Estimates, from a fitted model

For each compound: ML-estimated energy gap [electron volts]; ML-estimated bulk modulus B [GPa]
ZnCu0.4Ag1.6SiS4: 3.09, 74
copper zinc chromium selenide Cu0.76Zn0.24Cr2Se4: 0.84, 78
LiKEuSeTe: 1.95, 27.2
cesium bismuth sulfide Cs3BiS3: 2.43, 14.1
ScSbS2I2: 1.85, 22.2
potassium sodium bismuth sulfide KNa2BiS3: 2.06, 22.0
Mo3Yb3HfNa5O18: 3.35, 87
MoSO4: 2.70, 26.9
cadmium copper sulfide Cd0.97Cu0.03S [P63mc]: 2.34, 60
Te2SbS2I3 [Cmcm]: 1.30, 15.4
NaSbAs2S6: 1.96, 21.0
niobium cobalt lead oxide Nb2CoPb3O9: 2.26, 115
calcium indium oxide CaIn12O19: 3.75, 173
EuBi0.48Pr1.52BrO4: 2.29, 85
zinc cadmium selenide Zn0.9Cd0.1Se: 2.52, 63
Tm2TeO6 [P42/mnm]: 4.24, 162